Machine-learning estimates for materials that may not exist (not first-principles results).

the europium silver antimonide EuAgSb (P63/mmc) was studied in ML-r²SCAN+rVV10, where its permittivity at 633 nm (ε1) equals 19.4. CaSb3 (Pmmn) was studied in ML-r2SCAN meta-GGA, where its permittivity at 633 nm (ε1) equals -1.4. Within ML-r2SCAN meta-GGA, intermetallic Ba3AgAl2 (Cmmm) is found to have a permittivity at 633 nm (ε1) of -3.0. Within ML-r2SCAN meta-GGA, intermetallic BaSrAg4In2 (Pmm2) is found to have a permittivity at 633 nm (ε1) of -8.4. Within ML-r2SCAN meta-GGA, intermetallic Sr2Zn5Sn (Cmcm) is found to have a permittivity at 633 nm (ε1) of -5.7. the indium rhodium telluride InRh3Te5 (P2/m) was studied in ML-r2SCAN meta-GGA, where its permittivity at 633 nm (ε1) equals 6.6. Ba2AgIn4Al3 (P-4m2) was studied in ML-r2SCAN meta-GGA, where its permittivity at 633 nm (ε1) equals -0.5. Within ML-r2SCAN meta-GGA, intermetallic Pd5GaCr (P4/mmm) is found to have a permittivity at 633 nm (ε1) of -4.8. Within ML-r2SCAN meta-GGA, Ca2Mg3Sc21Mn14Al21Rh9 (P-62m) is found to have a permittivity at 633 nm (ε1) of -1.6. VNiPtMn (I-4m2) was studied in ML-r2SCAN meta-GGA, where its permittivity at 633 nm (ε1) equals 8.0. Within ML-r²SCAN+rVV10, the ruthenium tantalum telluride RuTaTe5 (Cmcm) is found to have a permittivity at 633 nm (ε1) of 8.6. the strontium molybdenum nickel germanide SrMo2Ni4Ge4 (Immm) was studied in ML-r2SCAN meta-GGA, where its permittivity at 633 nm (ε1) equals 3.3. ordered MnGa0.5Al0.5 (F-43m) was studied in ML-r2SCAN meta-GGA, where its permittivity at 633 nm (ε1) equals 0.1. Within ML-r2SCAN meta-GGA, the titanium niobium silicide Ti5Nb5Si6 (Amm2) is found to have a permittivity at 633 nm (ε1) of 2.6. the niobium iridium indium nitride Nb2IrInN (P4/mmm) was studied in ML-r2SCAN meta-GGA, where its permittivity at 633 nm (ε1) equals 5.0. Within ML-r2SCAN meta-GGA, Sm3NiAl3Si2 (P-62m) is found to have a permittivity at 633 nm (ε1) of 7.9. Within ML-r2SCAN meta-GGA, HfCoNiGa (F-43m) is found to have a permittivity at 633 nm (ε1) of 8.3. the strontium copper gold antimonide Sr2Cu3AuSb4 (P-4m2) was studied in ML-r2SCAN meta-GGA, where its permittivity at 633 nm (ε1) equals 8.6. Within ML-r2SCAN meta-GGA, Nb2Ni12SbAs (R-3m) is found to have a permittivity at 633 nm (ε1) of -2.2. Within ML-r2SCAN meta-GGA, Mg2Ag8Al (Immm) is found to have a permittivity at 633 nm (ε1) of -18.6. La3Mg3PtCu2 (P-62m) was studied in ML-r2SCAN meta-GGA, where its permittivity at 633 nm (ε1) equals -9.2. intermetallic Ca2La4Fe3Pt9 (P4/mbm) was studied in ML-r2SCAN meta-GGA, where its permittivity at 633 nm (ε1) equals -1.1. the zirconium iridium germanide ZrIr6Ge2 (P4/mmm) was studied in ML-r2SCAN meta-GGA, where its permittivity at 633 nm (ε1) equals 8.0. the magnesium tin oxide Mg4Sn2O (P1) was studied in ML-r2SCAN meta-GGA, where its permittivity at 633 nm (ε1) equals 7.4.